Approximate values from a learned model for possibly hypothetical materials (not calculations):

At the ML-r²SCAN level, a neutral missing N atom in strontium nitride (No. 206) (N-rich) shows an E_f (unrelaxed) of 2.1 eV.